Estimated by a model fitted to DFT

Formula; Method; Remark; Result
Al3Sc(111) on Ta2O5(110) (B-type pentoxide structure); ML-r2SCAN+rVV10; this method failed a lab check: a work of adhesion's change between two substrates; reversible work per unit area to separate the interface into two free surfaces 1.35 J/m2
cubic Ti3AlC(111) on tetragonal TaP(101); ML-r2SCAN+rVV10; -; work per unit area to separate the interface into two free surfaces 3.93 J/m2
hexagonal YB2(10-10) on cubic HfC(100); ML-r2SCAN+rVV10; -; work per unit area to separate the interface into two free surfaces 5 J/m2
tetragonal TiSb2(110) on tetragonal Ti5Si4(001); ML-r2SCAN+rVV10; -; work per unit area to separate the interface into two free surfaces 2.52 J/m2
cubic TaC(100) on tetragonal NaMgAs(001); ML-r2SCAN+rVV10; this method failed a lab check: work of separation; work per unit area to separate the interface into two free surfaces 0.56 J/m2
trigonal CaMg2As2(0001) on cubic InP(111)B; ML-r2SCAN+rVV10; -; work per unit area to separate the interface into two free surfaces 1.27 J/m2
cubic TaIr3(110) on cubic Mo(111); ML-r2SCAN+rVV10; -; work per unit area to separate the interface into two free surfaces 5.96 J/m2
P-421c Pd4Se(100) on Fm-3m Au(111); ML-r2SCAN+rVV10; -; work per unit area to separate the interface into two free surfaces 2.97 J/m2
P63/mmc NiSb(10-10) on Pm-3m SrHg(100); ML-r2SCAN+rVV10; -; work per unit area to separate the interface into two free surfaces 1.85 J/m2
P4/nmm SnO(001) on I-42m Cu2ZnGeS4(001); ML-r2SCAN+rVV10; -; work per unit area to separate the interface into two free surfaces 0.68 J/m2
cubic V3Si(110) on cubic CeO2(110); ML-r2SCAN+rVV10; this method failed a lab check: work of separation; work per unit area to separate the interface into two free surfaces 3.46 J/m2
tetragonal IrO2(100) on monoclinic Ni5Ge3(100); ML-r2SCAN+rVV10; -; work per unit area to separate the interface into two free surfaces 2.75 J/m2